Ge6 In1 Y2 (space group C2/m) / ML-r2SCAN / L* 81.1
Ga2 Ni2 O5 (space group P222<sub>1</sub>) / ML-r2SCAN+U / magnetic transition temperature from mean-field theory (MFT) 135 K